Estimated by a model fitted to DFT

| formula | functional | remark | work of separation [J/m²] |
|---|---|---|---|
| cubic RuAl(111) on trigonal MgI2(0001) | ML-estimated r2SCAN+rVV10 | this method failed a lab check: work of separation | 0.8 |
| Im-3m Cr(110) on P-6m2 ZrTe(11-20) | ML-estimated r2SCAN+rVV10 | - | 2.3 |
| rhombohedral NaTmS2(10-14) on cubic NaCl(100) | ML-estimated r2SCAN+rVV10 | - | 0.7 |
| orthorhombic ThS2(100) on cubic LiI(100) | ML-estimated r2SCAN+rVV10 | - | 0.4 |
| Cu(001) on α-MoB-type WB(112) | ML-estimated r2SCAN+rVV10 | this method has passed no lab check, and failed one on pairs that react | 3.6 |
| marcasite-type NiSb2(010) on B2 TbMg(111) | ML-estimated r2SCAN+rVV10 | - | 2.5 |
| cubic Fe(110) on trigonal TiSe2(0001) | ML-estimated r2SCAN+rVV10 | - | 1.6 |
| hexagonal MoC(10-10) on β-W(110) | ML-estimated r2SCAN+rVV10 | - | 5.8 |
| bcc Li(111) on half-Heusler TaRuSb(110) | ML-estimated r2SCAN+rVV10 | this method failed a lab check: work of separation | 2 |
| orthorhombic Cr3C2(101) on tetragonal GeO2(100) | ML-estimated r2SCAN+rVV10 | this method failed a lab check: work of separation | 2.7 |
| fcc Cu(111) on MoSi2-type OsAl2(001) | ML-estimated r2SCAN+rVV10 | this method failed a lab check: work of separation | 3.1 |
| Fm-3m Al(111) on P21/m TaSe3(001) | ML-estimated r2SCAN+rVV10 | - | 0.8 |